Throughout this document, values are a machine-learned model's estimates of what the named functional would produce, not calculations or measurements. Some random noise has been added.

Question: For P on a host lattice site at the Mo3Ge/Si(110) interface (remark: an idealized interface), what is the energy of segregation (dopant at the optimal interface site minus dopant in the semiconductor) in estimated r2SCAN? Answer: -1.2 eV.
The estimated r2SCAN dopant segregation energy (positive if the dopant prefers the semiconductor interior to every interface site) for an interface between CoSi and Si(111) containing one Ni atom in an interstitial position (remark: an idealized interface) is -1.4 eV.
Estimated r2SCAN | substitutional As at an interface site in the TiSe/Si(001) stack (remark: an idealized interface) | segregation energy (negative when the best interface site is more stable than a site inside the semiconductor) | about -1.3 eV
For the segregation energy per dopant atom for the Zr interstitial at the interface that Ge(110) forms with HfGe (FeB type) (remark: an idealized interface), the estimated r2SCAN value is -2.4 eV.
The entry for an interface between Hf2Ni and Si(001) containing Bi substituting for Si (remark: an idealized interface) records the estimated r2SCAN interface segregation energy (referenced to the dopant inside the semiconductor, negative if the best interface site attracts it) as -1.3 eV.
